Surrogate-model predictions

| crystal | symmetry | system | method | result |
|---|---|---|---|---|
| HfSiO4 | I41/amd | La on Hf's site next to N on O's site | surrogate HSE06 | binding energy (positive if they attract) (between neutral defects) 1.66 eV |
| ZnGaInO4 | P2/m | substitutional Al on the Ga site neighboring substitutional Hf on the In site, an ordered alloy | ML-predicted HSE06 | binding energy (positive if they attract) (Al_Ga(0) + Hf_In(+1) → Al_Ga–Hf_In(+1)) 0.06 eV |
| GaN | - | substitutional C on the Ga site neighboring substitutional Si on the N site | ML-predicted HSE06 | binding energy (positive if they attract) (C_Ga(+1) + Si_N(+1) → C_Ga–Si_N(+2)) 2 eV |
| baddeleyite (ZrO2) | - | substitutional Fe on the Zr site neighboring substitutional Lu on the Zr site | ML-HSE06 | binding energy (positive if they attract) (between neutral defects) 0.79 eV |
| monoclinic Ga2O3 | - | substitutional Sr on the Ga site neighboring a native O interstitial | ML-HSE06 | binding energy (positive if they attract) (Fermi level at the conduction band's bottom) 0.07 eV |
| alpha-Al2O3 | R-3c | substitutional As on the O site neighboring substitutional Zr on the Al site | ML-HSE06 | binding energy (positive if they attract) (As_O(-1) + Zr_Al(-1) → As_O–Zr_Al(-2)) 0.45 eV |
| α-quartz SiO2 | P3221 | P on Si's site next to interstitial Na | estimated HSE06 | binding energy (positive if they attract) (Fermi level at mid-gap) -1.29 eV |
| bixbyite Sc2O3 | - | substitutional C on the O site neighboring a H interstitial | estimated HSE06 | binding energy (positive if they attract) (C_O(-2) + H_i(+1) → C_O–H_i(-1)) 2.46 eV |